Machine-learning estimates, not calculations

Bi2Ir2O7(111) on an InSiTe3(0001) substrate was studied in ML-estimated r²SCAN+rVV10 (remark: this method failed a lab check: work of separation), where its work of separation equals 0.67 J/m2.
Zr5Te4(110) on a ZrSiO4(110) substrate was studied in ML-estimated r²SCAN+rVV10 (remark: this method failed a lab check: work of separation), where its work of separation equals 0.72 J/m2.
Within ML-estimated r²SCAN+rVV10, NbAs(001) on a LuN(100) substrate (remark: this method failed a lab check: work of separation) is found to have a work of separation of 4.22 J/m2.
Within ML-estimated r²SCAN+rVV10, V3S(100) on a GaP(110) substrate (remark: this method failed a lab check: work of separation) is found to have a work of separation of 2.31 J/m2.
Within ML-estimated r²SCAN+rVV10, Ta2N(11-2-1) on a ZnF2(101) substrate (remark: this method failed a lab check: work of separation) is found to have a work of separation of 1.83 J/m2.
Within ML-estimated r²SCAN+rVV10, K2PtS2(011) on a Ge2As2Te5(0001) substrate is found to have a work of separation of 0.35 J/m2.
Within ML-estimated r²SCAN+rVV10, K(110) on Al2O3(01−12) (corundum structure) (remark: this method failed a lab check: a work of adhesion's change between two substrates) is found to have a work of separation of 0.46 J/m2.
Within ML-estimated r²SCAN+rVV10, Ti2N(111) on a Hf3AlN(001) substrate is found to have a work of separation of 3.67 J/m2.
Within ML-estimated r²SCAN+rVV10, AlTi4N3(0001) on a ZnSb2O6(100) substrate (remark: this method failed a lab check: work of separation) is found to have a work of separation of 5.47 J/m2.
Within ML-estimated r²SCAN+rVV10, AlB2(0001) on a CoSn(10-10) substrate is found to have a work of separation of 3.01 J/m2.
Within ML-estimated r²SCAN+rVV10, Ru5Si3(010) on a TcP3(100) substrate (remark: this method failed a lab check: work of separation) is found to have a work of separation of 3.41 J/m2.
cubic CdSe(110) on a MgF2(110) substrate was studied in ML-estimated r²SCAN+rVV10, where its work of separation equals 0.3 J/m2.